Machine-learning estimates, not calculations

formula, theory, remark, result
Fd-3m Mg2GeO4(110) on Pnma LaLuO3(001), surrogate r²SCAN+rVV10, -, work per unit area to separate the interface into two free surfaces 2.8 J/m2
RuTe₂(111) (Pa3̄) covered by CaCd₂As₂(0001) (P3̄m1), surrogate r²SCAN+rVV10, -, work per unit area to separate the interface into two free surfaces 0.9 J/m2
NiSb₂(101) (Pnnm) covered by ThGe(100) (Fm3̄m), surrogate r²SCAN+rVV10, -, work per unit area to separate the interface into two free surfaces 1.4 J/m2
GaN(111)A (F4̄3m) covered by SrHg(111) (Pm3̄m), surrogate r²SCAN+rVV10, this method failed a lab check: work of separation, work per unit area to separate the interface into two free surfaces 1.9 J/m2
Cs₂O(0001) (R3̄m) covered by Sr₂NI(0001) (R3̄m), surrogate r²SCAN+rVV10, -, work per unit area to separate the interface into two free surfaces 0.3 J/m2
R-3m Bi(01-12) on P-4m2 AlGaAs2(100) [zincblende (110)], surrogate r²SCAN+rVV10, this method failed a lab check: work of separation, work per unit area to separate the interface into two free surfaces 0.7 J/m2
YAg(110) (Pm3̄m) covered by PdHg(101) (P4/mmm), surrogate r²SCAN+rVV10, -, work per unit area to separate the interface into two free surfaces 2.5 J/m2
LaSeF(101̄0) (P6₃/mmc) covered by Ag₂F(101̄0) (P3̄m1), surrogate r²SCAN+rVV10, this method failed a lab check: work of separation, work per unit area to separate the interface into two free surfaces 1 J/m2
Sc₂O₃(100) (Ia3̄) covered by Ta(100) (Im3̄m), surrogate r²SCAN+rVV10, this method failed a lab check: work of separation, work per unit area to separate the interface into two free surfaces 1.5 J/m2
LaRu₂(110) (Fd3̄m) covered by SrSn(111) (Cmcm), surrogate r²SCAN+rVV10, -, work per unit area to separate the interface into two free surfaces 2 J/m2
Fm-3m Li3Sb(111) on Fm-3m Rb2S(111), surrogate r²SCAN+rVV10, -, work per unit area to separate the interface into two free surfaces 0.5 J/m2
TbTe(100) (Fm3̄m) covered by TiB(101) (Pnma), surrogate r²SCAN+rVV10, -, work per unit area to separate the interface into two free surfaces 2.1 J/m2
CuTe(001) (Pmmn) covered by ErMg(110) (Pm3̄m), surrogate r²SCAN+rVV10, -, work per unit area to separate the interface into two free surfaces 1.8 J/m2
As₂S₃(010) (P2₁/c) covered by Sb₂Te₃(0001) (R3̄m), surrogate r²SCAN+rVV10, -, work per unit area to separate the interface into two free surfaces 0.2 J/m2
I4/mmm KrF2(112) on P4/nmm CaHI(001), surrogate r²SCAN+rVV10, -, work per unit area to separate the interface into two free surfaces 0.2 J/m2
Li₂Te(111) (Fm3̄m) covered by Nb₂AlC(0001) (P6₃/mmc), surrogate r²SCAN+rVV10, this method failed a lab check: work of separation, work per unit area to separate the interface into two free surfaces 1.2 J/m2
Ba(110) on top of Ga₂O₃(0001) (corundum type), surrogate r²SCAN+rVV10, this method failed a lab check: a work of adhesion's change between two substrates, reversible work per unit area to separate the interface into two free surfaces 2.2 J/m2
I4/mmm La2BiO2(101) on R-3m NaLuS2(10-14), surrogate r²SCAN+rVV10, this method failed a lab check: work of separation, work per unit area to separate the interface into two free surfaces 0.9 J/m2
P-3m1 Ge2Sb2Te5(0001) on R-3m KNdS2(0001), surrogate r²SCAN+rVV10, -, work per unit area to separate the interface into two free surfaces 0.3 J/m2
Bi₂Te₃(0001) (R3̄m) covered by RuAl(110) (Pm3̄m), surrogate r²SCAN+rVV10, this method failed a lab check: work of separation, work per unit area to separate the interface into two free surfaces 1.4 J/m2
P63/mmc Zn(0001) on Pnnm CuSe2(001), surrogate r²SCAN+rVV10, -, work per unit area to separate the interface into two free surfaces 1 J/m2
ThIr₅(101̄0) (P6/mmm) covered by LiPd(101̄0) (P6̄m2), surrogate r²SCAN+rVV10, -, work per unit area to separate the interface into two free surfaces 3.4 J/m2
ZrO₂(111) (Fm3̄m) covered by CsF(100) (Fm3̄m), surrogate r²SCAN+rVV10, -, work per unit area to separate the interface into two free surfaces 0.6 J/m2
TiN(100) (Fm3̄m) covered by Cu(110) (Fm3̄m), surrogate r²SCAN+rVV10, -, work per unit area to separate the interface into two free surfaces 1.7 J/m2
FePt(100) (P4/mmm) covered by Co₂Si(100) (Pnma), surrogate r²SCAN+rVV10, -, work per unit area to separate the interface into two free surfaces 5.1 J/m2
InAs(110) (F4̄3m) covered by YCu₅(0001) (P6/mmm), surrogate r²SCAN+rVV10, this method failed a lab check: work of separation, work per unit area to separate the interface into two free surfaces 1.8 J/m2
Mg₃Sb₂(011̄1) (P3̄m1) covered by KNdTe₂(101̄1) (R3̄m), surrogate r²SCAN+rVV10, -, work per unit area to separate the interface into two free surfaces 0.7 J/m2
Be(0001) on top of fluorite-structured BaF₂(110), surrogate r²SCAN+rVV10, this method failed a lab check: a work of adhesion's change between two substrates, reversible work per unit area to separate the interface into two free surfaces 0.3 J/m2
Cmcm Hf3AlN(001) on P-31m BaSb2O6(11-20), surrogate r²SCAN+rVV10, this method failed a lab check: work of separation, work per unit area to separate the interface into two free surfaces 4 J/m2
GaN(111)B (F4̄3m) covered by SnS₂(0001) (P3̄m1), surrogate r²SCAN+rVV10, -, work per unit area to separate the interface into two free surfaces 0.6 J/m2
CuInSe₂(101) (I4̄2d) covered by ScB₂(101̄1) (P6/mmm), surrogate r²SCAN+rVV10, this method failed a lab check: work of separation, work per unit area to separate the interface into two free surfaces 1.9 J/m2
ZrO₂(110) (Fm3̄m) covered by HfMo₂(110) (Fd3̄m), surrogate r²SCAN+rVV10, this method failed a lab check: work of separation, work per unit area to separate the interface into two free surfaces 2.8 J/m2